Approximate values from a learned model for known or invented materials:

According to ML-DFT-r2SCAN, the Ru2Si–β-Ga2O3 (010) interface has an areal energy density of the interface of 1.77 J/m^2.
At the ML-DFT-r2SCAN level, the Ta3Sn–AlP (001) interface shows an areal energy density of the interface of 0.90 J/m^2.
At the ML-DFT-r2SCAN level, the YGa6–6H-SiC (0001) interface shows an areal energy density of the interface of 1.48 J/m^2.
At the ML-DFT-r2SCAN level, the CaGe2–AlN (000-1) interface shows an areal energy density of the interface of 1.48 J/m^2.
According to ML-DFT-r2SCAN, NbPd3 on N-terminated diamond(110) has an areal energy density of the interface of 5.07 J/m^2.
According to ML-DFT-r2SCAN, the HfMo2–ZnO (0001) interface has an areal energy density of the interface of -4.20 J/m^2.
According to ML-DFT-r2SCAN, the VIr3–AlGaN2 (10-10) interface has an areal energy density of the interface of 2.49 J/m^2.
According to ML-DFT-r2SCAN, the Ti2Ga3–Si (001) interface, with interfacial Te has an areal energy density of the interface of 0.97 J/m^2.